Within ML-r2SCAN+rVV10, a TlF(100) (Pbcm)/Ag₂BaS₂(0001) (P-3m1) junction is found to have a dipole-induced potential shift at the interface of -0.77 eV.
Within ML-r2SCAN+rVV10, a Li₂O(111) (Fm-3m)/CdP₂(100) (Pna2₁) junction is found to have a dipole-induced potential shift at the interface of -1.66 eV.
a BaTiO₃(110) (P4mm)/Cu₃NbS₄(100) (P-43m) junction was studied in ML-r2SCAN+rVV10, where its dipole-induced potential shift at the interface equals -0.08 eV.
C2/c ZrMo2O8(001) on I41/a CaMoO4(001) was studied in ML-r2SCAN+rVV10, where its dipole-induced potential shift at the interface equals 0.71 eV.
Within ML-r2SCAN+rVV10, a Pt(100) (Fm-3m)/SiSn₂N₄(100) (Pn-3m) junction is found to have a dipole-induced potential shift at the interface of 0.43 eV.
a HfO₂(111) (Fm-3m)/CsBr(110) (Pm-3m) junction was studied in ML-r2SCAN+rVV10, where its dipole-induced potential shift at the interface equals 1.08 eV.
Within ML-r2SCAN+rVV10, a GaP(111)A (F-43m)/La₂O₂Te(103) (I4/mmm) junction is found to have a dipole-induced potential shift at the interface of 1.13 eV.
an YB₁₂(100) (Fm-3m)/CdSe(110) (F-43m) junction was studied in ML-r2SCAN+rVV10, where its dipole-induced potential shift at the interface equals 0.03 eV.
a La₂O₂S(0001) (P-3m1)/Ca₃SiO(100) (Pnma) junction was studied in ML-r2SCAN+rVV10, where its dipole-induced potential shift at the interface equals -0.17 eV.
Within ML-r2SCAN+rVV10, a TiSi₂(021) (Cmcm)/K₂S₃(110) (Cmc2₁) junction is found to have a dipole-induced potential shift at the interface of 1.22 eV.
Within ML-r2SCAN+rVV10, Fd-3m ZnGa2O4(100) on Ima2 Ca2Al2O5(010) is found to have a dipole-induced potential shift at the interface of 0.70 eV.
a La(0001) (P6₃/mmc)/La₂Pd₂O₅(110) (P4₂/m) junction was studied in ML-r2SCAN+rVV10, where its dipole-induced potential shift at the interface equals 0.83 eV.
Within ML-r2SCAN+rVV10, a WSi₂(101) (I4/mmm)/Cu₃VSe₄(110) (P-43m) junction is found to have a dipole-induced potential shift at the interface of 0.90 eV.
Within ML-r2SCAN+rVV10, a MnAs(10-10) (P6₃/mmc)/Cu₂GeSe₃(010) (Cc) junction is found to have a dipole-induced potential shift at the interface of 0.03 eV.
Within ML-r2SCAN+rVV10, a SbI₃(0001) (R-3)/Ca₂Nb₂O₇(110) (Fd-3m) junction is found to have a dipole-induced potential shift at the interface of -0.09 eV.
Within ML-r2SCAN+rVV10, a GdNbO₄(110) (C2/c)/InSb(100) (F-43m) junction is found to have a dipole-induced potential shift at the interface of -1.44 eV.
a Co(10-11) (P6₃/mmc)/SiSe₂(010) (Ibam) junction was studied in ML-r2SCAN+rVV10, where its dipole-induced potential shift at the interface equals 0.19 eV.
Within ML-r2SCAN+rVV10, a V₃Sb(110) (Pm-3n)/MgS(110) (F-43m) junction is found to have a dipole-induced potential shift at the interface of 0.01 eV.
R-3c AlF3(0001) on P41212 SiO2(101) was studied in ML-r2SCAN+rVV10, where its dipole-induced potential shift at the interface equals -0.10 eV.
Within ML-r2SCAN+rVV10, a PrHg(110) (Pm-3m)/ZrO₂(001) (P4₂/nmc) junction, fit 2 is found to have a dipole-induced potential shift at the interface of -0.63 eV.
Pm-3m TiRu(110) on R-3m Ba3P2O8(0001), fit 2 was studied in ML-r2SCAN+rVV10, where its dipole-induced potential shift at the interface equals 3.83 eV.
Within ML-r2SCAN+rVV10, I41/amd Mo2N(100) on I41/amd TiO2(112) is found to have a dipole-induced potential shift at the interface of -1.34 eV.
Within ML-r2SCAN+rVV10, a LiPd(10-10) (P-6m2)/Ag₂O₃(110) (Fdd2) junction is found to have a dipole-induced potential shift at the interface of -2.23 eV.
Within ML-r2SCAN+rVV10, P63/mmc LaSeF(0001) on I4/mmm Ba2ZrO4(001) is found to have a dipole-induced potential shift at the interface of 1.88 eV.
Within ML-r2SCAN+rVV10, a Ca₃SnO(110) (Pm-3m)/SrSi₆N₈(010) (Imm2) junction is found to have a dipole-induced potential shift at the interface of -2.10 eV.
Within ML-r2SCAN+rVV10, Amm2 BaTiO3(100) on P-3m1 La2O2S(01-11) is found to have a dipole-induced potential shift at the interface of 0.95 eV.
Pnna BiTaO4(010) on Ama2 Sr2GeSe4(100) was studied in ML-r2SCAN+rVV10, where its dipole-induced potential shift at the interface equals -0.24 eV.
a HoRh(100) (Pm-3m)/In₂Se₃(10-10) (P6₁) junction was studied in ML-r2SCAN+rVV10, where its dipole-induced potential shift at the interface equals -0.85 eV.
Within ML-r2SCAN+rVV10, a RbYS₂(0001) (R-3m)/GeSe(100) (Pnma) junction is found to have a dipole-induced potential shift at the interface of -1.99 eV.
Within ML-r2SCAN+rVV10, an AlAs(110) (F-43m)/Cu₂O(110) (Pn-3m) junction is found to have a dipole-induced potential shift at the interface of 0.68 eV.
Within ML-r2SCAN+rVV10, a TiO₂(110) (P4₂/mnm)/TiO₂(101) (I4₁/amd) junction is found to have a dipole-induced potential shift at the interface of -0.16 eV.
a SrSnO₃(001) (Pnma)/Ba₂ZrO₄(001) (I4/mmm) junction was studied in ML-r2SCAN+rVV10, where its dipole-induced potential shift at the interface equals 2.18 eV.